A fitted model's guesses for materials that may not exist.

When Sr3BiSe4 (I4/mmm) is calculated with ML-r²SCAN+rVV10, the maximum plasma frequency is 5.5 eV.
When the Ca-Ni-Ga compound CaNiGa (P2_1/c) is calculated with ML-r²SCAN, the maximum plasma frequency is 3.3 eV.
We ran ML-r²SCAN on the Ca-Y-Rh-Ga compound CaYRh2Ga4 (Amm2) and found that its maximum plasma frequency is 5.2 eV.
We ran ML-r²SCAN on NbZrGaN (niobium zirconium gallium nitride) (P-6m2) and found that its maximum plasma frequency is 4.7 eV.
We ran ML-r²SCAN+rVV10 on CaTe12Ir6 (P-62m) and found that its maximum plasma frequency is 2.2 eV.
We ran ML-r²SCAN on the Ta-Nb-V compound Ta4NbV4 (I4/mmm) and found that its maximum plasma frequency is 4.2 eV.
We ran ML-r²SCAN on CaAu9Ni2 (I41/amd) and found that its maximum plasma frequency is 4.0 eV.
We ran ML-r²SCAN on the Ca-In-Cu compound Ca6InCu (I4/mmm) and found that its maximum plasma frequency is 3.9 eV.